Rough figures, taken from calculations and perturbed at random.

The table lists the approximate hybrid DFT (HSE06) conduction band discontinuity ΔEc (positive if higher in Al0.25Ga0.75As) for the Al0.25Ga0.75As/GaAs(001) heterojunction as about 0.13 eV.
For the interface of Si0.5Ge0.5 on Si(001) (remark: the alloy is an ordered stand-in), the conduction band discontinuity ΔEc (positive if higher in Si0.5Ge0.5) at the approximate hybrid DFT (HSE06) level of theory is 0.0 eV.
Within approximate hybrid DFT (HSE06), the conduction band discontinuity ΔEc (positive if higher in AlN) for the AlN/GaN(0001) heterojunction comes to 1.5 eV.
Q: What is the approximate hybrid DFT (HSE06) conduction band discontinuity ΔEc (positive if higher in Ge) for the interface between Ge and the Si(111) substrate? A: 0.24 eV.
The conduction band discontinuity ΔEc (positive if higher in In0.5Ga0.5P) for the interface of In0.5Ga0.5P on GaAs(001), according to approximate hybrid DFT (HSE06), is 0.16 eV.
With the approximate DFT (r2SCAN) functional, the conduction band discontinuity ΔEc (positive if higher in Si0.5Ge0.5) for the interface of Si0.5Ge0.5 grown on (001) silicon (remark: the alloy is an ordered stand-in) works out to 0.03 eV.
Approximate hybrid DFT (HSE06) conduction band discontinuity ΔEc (positive if higher in Si0.5Ge0.5) for the interface of Si0.5Ge0.5 grown on (001) germanium (remark: the alloy is an ordered stand-in): -0.20 eV.
Method: approximate hybrid DFT (HSE06); property: conduction band discontinuity ΔEc (positive if higher in InAs); structure: the interface of InAs on GaSb(001); value: about -0.8 eV.
With the approximate DFT (r2SCAN) functional, the conduction band discontinuity ΔEc (positive if higher in Si0.5Ge0.5) for the interface of Si0.5Ge0.5 grown on (111) silicon (remark: the alloy is an ordered stand-in) works out to about 0.2 eV.
Next is the interface between Ge and the Si(111) substrate, where approximate hybrid DFT (HSE06) puts the conduction band discontinuity ΔEc (positive if higher in Ge) at 0.31 eV.
We report the approximate DFT (r2SCAN) conduction band discontinuity ΔEc (positive if higher in In0.5Al0.5P) for the In0.5Al0.5P/In0.5Ga0.5P(001) heterojunction as 0.33 eV.
For the interface of Si0.75Ge0.25 on Si(001) (remark: the alloy is an ordered stand-in), approximate DFT (r2SCAN) gives the conduction band discontinuity ΔEc (positive if higher in Si0.75Ge0.25) as about -0.1 eV.
We consider the In0.5Al0.5As/In0.5Ga0.5As(001) heterojunction, for which the approximate DFT (r2SCAN) conduction band discontinuity ΔEc (positive if higher in In0.5Al0.5As) is 0.65 eV.
